A fitted model's guesses for known or invented materials (not first-principles results)

* TaB on InP(001): ML-r²SCAN with HSE06 band edges (remark: this method failed a lab check) electron barrier 0.44 eV
* CaBi$_{2}$/c-BN(001) Schottky junction: ML-r²SCAN with HSE06 band edges (remark: this method failed a lab check) electron barrier 3.28 eV